Estimated by a model fitted to DFT

3C-SiC (space group F-43m), vacancy-assisted diffusion of substitutional vanadium on carbon sites, -2 charge state; ML-DFT (r2SCAN); migration barrier 4.19 eV
monoclinic ZrO2 (space group P21/c), arsenic diffusing interstitially, +1 charge state; ML-DFT (r2SCAN); migration barrier 2.77 eV